Estimated by a model fitted to DFT

With estimated r2SCAN+rVV10, we obtain for IrSi(010)/LaH₂(110) an interfacial work of separation of 1.98 J/m^2.
With estimated r2SCAN+rVV10, we obtain for Pt₂B(0001)/hexagonal YSi₂(10-11) an interfacial work of separation of 2.99 J/m^2.
Calculations on Nb₄N₅(100)/BaS₃(100) with estimated r2SCAN+rVV10 (remark: this method failed a lab check: work of separation) yield an interfacial work of separation of 2.35 J/m^2.
Calculations on HfIr₃(111)/VIr₃(111) with estimated r2SCAN+rVV10 yield an interfacial work of separation of 6.45 J/m^2.
With estimated r2SCAN+rVV10, we obtain for Cu₃Al(001)/tetragonal MoO₂(100) an interfacial work of separation of 1.39 J/m^2.
Calculations on YPt₃(110)/GaAs(110) with estimated r2SCAN+rVV10 (remark: this method failed a lab check: work of separation) yield an interfacial work of separation of 2.77 J/m^2.
With estimated r2SCAN+rVV10, we obtain for Im-3m W(100) on P63/m Ba4Ta2O9(10-10) (remark: this method failed a lab check: work of separation) an interfacial work of separation of 0.89 J/m^2.
With estimated r2SCAN+rVV10, we obtain for Ni₂Si(100)/PbTi₃O₇(100) (remark: this method failed a lab check: work of separation) an interfacial work of separation of 1.09 J/m^2.